Estimates, from a fitted model

# ML-estimated highest phonon frequency [meV]; ML-estimated thermal conductivity [W/(m K)]; ML-estimated melting point [K]; ML-estimated volume per atom [Å³]; ML-estimated Debye temperature [kelvin]
Cr2S1.1Te1.9 is 41.7 1.92 1244 21 230
CrHgF4 is 72.4 1.32 881 14.1 240
Be3As4H20C4N2O12 is 372 1.53 556 10.1 320
Co0.2182Cd0.8728Cr1.908O4 is 82.9 6.0 2162 11.2 470
AuZrN is 72.1 24.2 1882 15.2 300
Be3InSb3 is 58.3 7.4 1091 22 300
Nb1.128Se1.8O0.2 is 56.0 2.02 1600 21 240
InNiO3 is 72.8 6.8 1556 10.4 450